Formula  Method  Remark  Result
tetragonal LaCuOSe(102) with an orthorhombic Cr₃C₂(001) overlayer  ML-r2SCAN+rVV10  this method failed a lab check  work of separation (WoS) 1.99 J m-2
C15 ScNi₂(100)/orthorhombic P₂O₅(100)  ML-r2SCAN+rVV10 with HSE06 band edges  this method failed a lab check  n-type barrier height 1.33 eV